Machine-learning estimates, not calculations

formula & method & remark & work of separation [J/m²] \\
\hline
wurtzite CuI(10-10) grown on trigonal MgO2H2(0001) & ML-predicted r2SCAN+rVV10 & - & 0.21 \\
Fm-3m Ir(100) on P21/c NdSe2(100) & ML-predicted r2SCAN+rVV10 & this method failed a lab check: work of separation & 2.36 \\
trigonal Ni2In3(0001) grown on hexagonal Co(10-11) & ML-predicted r2SCAN+rVV10 & - & 2.45 \\
Pa-3 PdSb2(100) on Pm-3m LaMg(100) & ML-predicted r2SCAN+rVV10 & - & 2.23 \\
B2 TbMg(110) grown on cubic MgSe2(110) & ML-predicted r2SCAN+rVV10 & this method failed a lab check: work of separation & 2.62 \\
P-3m1 Sb2Te(0001) on P-3m1 Ho2O2Se(0001) & ML-predicted r2SCAN+rVV10 & this method failed a lab check: work of separation & 0.28 \\
hexagonal Co(10-10) grown on hexagonal Mg(10-11) & ML-predicted r2SCAN+rVV10 & - & 2.73 \\
monoclinic As2Te3(001) grown on rhombohedral BiI3(01-12) & ML-predicted r2SCAN+rVV10 & - & 0.23 \\
tetragonal InGaSb2(100) [zincblende (110)] grown on ilmenite-type CaSnO3(10-14) & ML-predicted r2SCAN+rVV10 & - & 0.71 \\
cubic AuZn(110) grown on monoclinic Sc2Si2O7(110) & ML-predicted r2SCAN+rVV10 & this method failed a lab check: work of separation & 0.66 \\
Pm-3n V3Ge(100) on Fm-3m Ag(111) & ML-predicted r2SCAN+rVV10 & - & 2.25 \\
tetragonal FeNi(001) grown on cubic Cu3TaS4(100) & ML-predicted r2SCAN+rVV10 & this method failed a lab check: work of separation & 1.73 \\
hexagonal WB2(0001) grown on tetragonal BaS3(100) & ML-predicted r2SCAN+rVV10 & this method failed a lab check: work of separation & 4.17 \\
hexagonal TaSi2(10-11) grown on hexagonal Cd(10-11) & ML-predicted r2SCAN+rVV10 & - & 1.84 \\
I41/amd YSi2(103) on Pm-3m HoMg(100) & ML-predicted r2SCAN+rVV10 & - & 2.48 \\
Fm-3m CaS(100) on I4/mmm SnF4(001) & ML-predicted r2SCAN+rVV10 & - & 0.56 \\